# A fitted model's guesses for possibly hypothetical materials

ML-r²SCAN run on PdS12Se4Sn3Sr12 [P-42m], (101) slab, from the bulk band edges finished: ionisation energy = 3.94 eV
ML-r2SCAN+rVV10 run on GeSe3Sn [P21/c], (010) slab, from the bulk band edges finished: ionisation energy = 5.25 eV
ML-HSE06 run on FeGe2MnO6 [C2/c], (110) slab, from the bulk band edges finished: ionisation energy = 6.19 eV
ML-HSE06 run on In2AlAs3 (indium aluminum arsenide) [I-4m2], (100) slab, from the bulk band edges finished: ionisation energy = 5.35 eV
ML-r²SCAN run on KNaGdNbO5 [P4/nmm], (001) surface, from the bulk band edges finished: ionisation energy = 3.93 eV
ML-HSE06 run on RaPa2S6 (radium protactinium sulfide) [P-31m], (11-21) slab, from the bulk band edges finished: ionisation energy = 6.61 eV
ML-HSE06 run on ErBiO4 (erbium bismuth oxide) [P2/c], (10-1) slab, from the bulk band edges (remark: 4f levels left out) finished: ionisation energy = 7.80 eV
ML-r²SCAN run on Sc2Se4Zn spinel, (111) slab, from the bulk band edges finished: ionisation energy = 4.83 eV
ML-r2SCAN+rVV10 run on K3SmNb2S8 (potassium samarium niobium sulfide) [Cc], (010) slab, from the bulk band edges (remark: 4f levels left out) finished: ionisation energy = 5.56 eV
ML-r²SCAN run on trirutile-type magnesium ditantalate, (100) slab, from the bulk band edges finished: ionisation energy = 8.26 eV
ML-r2SCAN+U run on LiFe3O4 [P-1], (1-10) surface, from the bulk band edges finished: ionisation energy = 4.16 eV
ML-r²SCAN run on NaLaBiSb3O11 [P23], (111) surface, from the bulk band edges finished: ionisation energy = 6.58 eV
ML-r2SCAN+U run on WF3 [R-3c], (01-12) surface, from the bulk band edges finished: ionisation energy = 6.37 eV
ML-r2SCAN+rVV10 run on AgGaP2S6 [Pbam], (101) slab, from the bulk band edges finished: ionisation energy = 5.97 eV
ML-r2SCAN+U run on PbMn2F6 [Pnma], (001) surface, from the bulk band edges finished: ionisation energy = 5.81 eV
ML-HSE06 run on TlY3S5 (thallium yttrium sulfide) [C2/m], (100) slab, from the bulk band edges finished: ionisation energy = 5.60 eV
ML-r²SCAN run on AgSnO(TaO4) [C2/c], (110) surface, from the bulk band edges finished: ionisation energy = 6.57 eV
ML-HSE06 run on Cr2Bi4SeS8 [C2/m], (10-1) surface, from the bulk band edges finished: ionisation energy = 5.35 eV
ML-HSE06 run on Ba9Y2S12 (barium yttrium sulfide) [C2/m], (101) slab, from the bulk band edges finished: ionisation energy = 5.03 eV
ML-HSE06 run on BiTaO4 [I41/amd], (100) surface, from the bulk band edges finished: ionisation energy = 7.89 eV
ML-r2SCAN+rVV10 run on KRbS4Sb2 [C2], (001) slab, from the bulk band edges finished: ionisation energy = 4.48 eV
ML-r2SCAN+rVV10 run on Hg2Se4Si [P-42m], (100) slab, from the bulk band edges finished: ionisation energy = 5.96 eV
ML-r2SCAN+U run on MgSe2Te4 [I41/a], (110) slab, from the bulk band edges finished: ionisation energy = 5.34 eV
ML-HSE06 run on PbRhF6 (lead rhodium fluoride) [R-3], (01-12) slab, from the bulk band edges finished: ionisation energy = 8.57 eV